# Properties predicted by machine learning for real and hypothetical materials

Au$_{2}$CoCuF$_{12}$K$_{2}$ (space group #166) | ML-r²SCAN+U | hole mass 8.9 m_e
Ni$_{12}$PtSn$_{6}$TiY$_{3}$ (space group #6) | ML-DFT-r2SCAN | predicted band gap 0.00 eV
PdSiZr$_{6}$ (space group #139) | ML-DFT-r2SCAN | bulk modulus 114 GPa
germanium dioxide (space group #154), N substituting for O (N$_{\mathrm{O}}$) | ML-DFT-HSE06 (remark: further charges may be stable) | transition level above valence band (0/-1) 3.41 eV
HfB$_{2}$/GaN(0001) Schottky contact | ML-r²SCAN with HSE06 band edges (remark: this method failed a lab check) | electron barrier 1.59 eV
Cs9CdTcHg5Te7 (space group P21/c) | ML-DD-RSH-CAM with spin-orbit coupling | predicted band gap 2.11 eV
BaSe$_{7}$Te$_{2}$Tl$_{6}$ (space group #20), temperature: 300 | ML-r²SCAN+rVV10 | mean lattice thermal conductivity with one isotope of each element at 300 K by the Boltzmann equation in r2SCAN 0.268 W/(m K)
CoTiZnZr (space group #99) | ML-DFT-r2SCAN | predicted band gap 0.00 eV